# Approximate values from a learned model for known or invented materials

Within ML-r2SCAN+rVV10, C20H22F2S2O2 [#2] is found to have a G of 5.1 GPa.
CaAuGa [P63/mmc] was studied in ML-r2SCAN, where its G equals 25.6 GPa.
Ir2Y6Ca20IBr3Cl4 [#139] was studied in ML-PBEsol, where its G equals 15.7 GPa.
Within ML-r2SCAN, IrRhLaO6 [#102] is found to have a G of 52 GPa.
LaYPdCu [P3121] was studied in ML-r2SCAN, where its G equals 17.9 GPa.
Mn2FeV3Sb6O24 [#1] was studied in ML-r2SCAN+U, where its G equals 72 GPa.
Within ML-r2SCAN, InWNb2 [#123] is found to have a G of 76 GPa.
Within ML-r2SCAN, GaAgRhBa2 [#129] is found to have a G of 13.1 GPa.
GaSbSe4 [#13] was studied in ML-r2SCAN, where its G equals 11.0 GPa.
Within ML-r2SCAN, W4VTa3 [#123] is found to have a G of 72 GPa.
Zn3In [#225] was studied in ML-r2SCAN+rVV10, where its G equals 11.4 GPa.
Within ML-PBEsol, AuRuLa2C [#123] is found to have a G of 41.0 GPa.
MgNaBO3 [#12] was studied in ML-r2SCAN+rVV10, where its G equals 50 GPa.
Within ML-r2SCAN, Mn3Pa [#194] is found to have a G of 52 GPa.
PtNb6Sb [#200] was studied in ML-r2SCAN, where its G equals 72 GPa.
GaTi3C [#63] was studied in ML-r2SCAN, where its G equals 110 GPa.